Estimates, from a fitted model

Columns: ML-estimated Debye temperature Θ_D [K]; ML-estimated volume modulus [GPa]; ML-estimated enthalpy of formation from the elements [eV atom⁻¹]; ML-estimated thermal conductivity λ [W m⁻¹ K⁻¹]; ML-estimated volume per atom [Å³]
tetragonal K(NiO)2 (I4/mmm) is 320, 63, -1.21, 5.3, 14.13
Hf0.32Zr0.68 is 250, 100, -0.05, 21.0, 23.0
Ca2CdZn1.6Pd0.4 is 250, 45, -0.39, 35.7, 24.1
Ce3Ni2Ga1.6B0.4N2.9 is 320, 130, -1.19, 6.0, 15.21
cubic RbMnH3 (Pm-3m) is 320, 29, -0.20, 3.41, 14.78
CaGeN2 is 510, 130, -0.84, 13.4, 13.22
Bi2PSe is 160, 46, -0.17, 1.00, 27.3
KAsFe is 240, 35, -0.40, 4.98, 23.4
monoclinic Nb2NiSe5 (C2/c) is 220, 56, -0.81, 2.45, 20.3
Ni0.7Co0.3O is 560, 180, -1.29, 13.8, 9.35
Im-3m CoNbPd is 370, 210, -0.25, 27.1, 14.26
boron monoxide is 620, 43, -2.08, 64, 11.31
Pm-3m YIr0.99Rh0.01 is 260, 140, -0.70, 53, 19.60
cubic NdBe13 (Fm-3c) is 900, 110, -0.15, 45.1, 9.89
LaNiBC is 410, 140, -0.49, 21.6, 13.78
Cs3Zn2SbO6 is 250, 56, -1.81, 1.09, 18.59